ML-HSE06, on the structure from r²SCAN+U predicts that strontium zirconium oxide (Sr3ZrO5) (space group P4/mbm, no. 127) has an electronic permittivity of 3.57. ML-HSE06 gives Cs2NiSiTe4 (space group C2/c, no. 15) an electronic permittivity of 5.58. ML-HSE06 gives CuBr2 (space group C2/m) an electronic permittivity of 4.71. ML-r²SCAN+U and HSE06 predicts that Na3Fe(CO3)(AsO4) (space group P2_1/m, no. 11) has an electronic permittivity of 2.59.